Neural-network predictions for known or invented materials:

ML-r2SCAN meta-GGA run on CO₁₀Sm₄Zr (Pnma) finished: shear modulus = 60 GPa
ML-r2SCAN meta-GGA run on CGaHfTi₂ (P4/mmm) finished: shear modulus = 96 GPa
ML-DFT-LDA run on BeSiTa (P6₃/mmc) finished: shear modulus = 123 GPa
ML-r2SCAN+U+rVV10 run on Cl₆CsNSn₄ (Pm) finished: shear modulus = 9 GPa